Machine-learning estimates, not calculations

θ-aluminum(III) oxide, Ta_i migration, 5+ charge state; surrogate HSE06; migration barrier 2.27 eV
bixbyite scandium sesquioxide, diffusion of the As_O-V_O complex, 1- charge state; surrogate r2SCAN; migration barrier 3.07 eV
ordered ferroelectric Hf0.5Zr0.5O2, Te_i migration, 2- charge state; estimated HSE06; migration barrier 1.19 eV
bixbyite diindium trioxide, Ge_i migration, 2+ charge state; ML-estimated r2SCAN; migration barrier 1.42 eV
zinc-blende ZnTe, W_i migration, 1+ charge state; ML-HSE06; migration barrier 1.14 eV
orthorhombic yttrium(III) fluoride, Cu_i migration, 1+ charge state; ML-estimated HSE06; migration barrier 1 eV
monoclinic zirconium(IV) oxide, Si_i migration, 2+ charge state; estimated HSE06; migration barrier 2.48 eV
CdTe (F-43m), Se migration by the interstitial mechanism, zinc-blende, charge -2; ML-predicted HSE06; migration barrier 1.05 eV
zinc-blende gallium monophosphide, Ag_i migration, 2+ charge state; ML-predicted r2SCAN; migration barrier 0.5 eV
TiN (Fm-3m), Sb migration by the vacancy mechanism, rock-salt, on N's site, paired with a vacancy of N; ML-estimated r2SCAN; migration barrier 3.95 eV